A fitted model's guesses for real and hypothetical materials

When Ni₅Cr₂SeO₁₄ [R3] is calculated with ML-r2SCAN+U+rVV10, the estimated energy gap is 0.68 eV. We ran ML-r²SCAN on Pd₃RhTe₆ [R3] and found that its plasma frequency ω_p is 3.18 eV. We ran ML-r²SCAN on CsCuZnTe₂ [Cmcm] and found that its conduction-band effective mass is 0.40 m₀. We ran ML-r2SCAN with HSE06's shift on amorphous silicon magnesium boron oxynitride (Si₀.₇₃Mg₀.₂₁B₀.₀₆O₀.₇₀₄N₀.₇₀₄) (remark: a learned potential made the glass; this method failed a lab check) and found that its estimated Tauc gap energy E_T is 5.11 eV. When Ge/AlAs0.875P0.125 on InP(001) is calculated with ML-HSE06 + spin-orbit coupling (remark: this method failed a lab check), the conduction-band edge of the second layer above that of the first layer is 0.27 eV. When Ag₃Hg [Amm2] is calculated with ML-r²SCAN, the bulk modulus B_0 is 92 GPa. We ran ML-r²SCAN on a-Zn₀.₄₈Sn₀.₃₇Ga₀.₁₅Ox (remark: a learned potential made the glass) and found that its static relative permittivity is 14.1. When V₁₂TaTl₃ [Pmm2] is calculated with ML-r²SCAN, the plasma frequency ω_p is 1.50 eV.